Approximate values: calculated results with some random noise added.

In approximate DFT-HSE06, the energy of segregation to the interface from within GaN associated with Sb_N at the Al0.25Ga0.75N/GaN(0001) interface (2.85 x 10^14 cm^-2) is -0.11 eV.
What does approximate DFT-r2SCAN give for the interfacial segregation energy (Si bulk reference) of the Si/Si0.75Ge0.25(001) heterostructure with Mg replacing an interfacial Ge or Si atom (1.66 x 10^14 cm^-2) (remark: the alloy is an ordered stand-in)? about -0.23 eV.
Modelling substitutional Al on Ge or Si sites at the Si0.5Ge0.5/Si(110) interface (1.19 x 10^14 cm^-2) (remark: the alloy is an ordered stand-in) with approximate DFT-HSE06, one finds that the energy of segregation to the interface from within Si0.5Ge0.5 is 0.0 eV.
Note on an interstitial Cl atom at the Si0.5Ge0.5-on-Si(001) interface (1.69 x 10^14 cm^-2) (remark: the alloy is an ordered stand-in): interfacial segregation energy (Si bulk reference) with approximate DFT-HSE06 is -0.07 eV.
For reference, the approximate DFT-HSE06 interfacial segregation energy (Si bulk reference) for Ge on (110) Si with N substitution for either Ge or Si at the interface (1.59 x 10^14 cm^-2) (remark: another sort of site lies lower) is -0.1 eV.
The entry for Sn replacing Al or In at the interface of In0.5Al0.5As grown on InP(001) (0.72 x 10^14 cm^-2) records the approximate DFT-r2SCAN energy of segregation to the interface from within InP as -0.13 eV.
The approximate DFT-r2SCAN result for the energy of segregation to the interface from within InP of Be replacing Al or In at the interface of In0.5Al0.5As grown on InP(001) (0.72 x 10^14 cm^-2) is 0.03 eV.
Within approximate DFT-HSE06, the energy of segregation to the interface from within Si0.5Ge0.5 for an interstitial O atom at the Si0.5Ge0.5-on-Si(111) interface (1.95 x 10^14 cm^-2) (remark: the alloy is an ordered stand-in) comes to -0.01 eV.
Question: For Ge on (110) Si with N substitution for either Ge or Si at the interface (1.59 x 10^14 cm^-2) (remark: another sort of site lies lower), what is the interfacial segregation energy (Si bulk reference) in approximate DFT-r2SCAN? Answer: -0.2 eV.
Q: What is the approximate DFT-r2SCAN interfacial segregation energy (Ge bulk reference) for substitutional Sb on Ge or Si sites at the Ge/Si0.25Ge0.75(001) interface (0.79 x 10^14 cm^-2) (remark: the alloy is an ordered stand-in)? A: about -0.05 eV.
For reference, the approximate DFT-r2SCAN interfacial segregation energy (Ge bulk reference) for Cl in an interfacial interstitial site of the Ge-on-Si0.25Ge0.75(001) heterostructure (0.79 x 10^14 cm^-2) (remark: another sort of site lies lower; the alloy is an ordered stand-in) is about -0.18 eV.
Based on approximate DFT-r2SCAN, the interfacial segregation energy (Si bulk reference) for substitutional Tl on Ge or Si sites at the Si0.5Ge0.5/Si(110) interface (0.6 x 10^14 cm^-2) (remark: the alloy is an ordered stand-in) is estimated at -0.2 eV.
Note that the approximate DFT-r2SCAN energy of segregation to the interface from within AlN for Be replacing Al or Ga at the interface of AlN grown on GaN(0001) (2.85 x 10^14 cm^-2) is -0.40 eV.
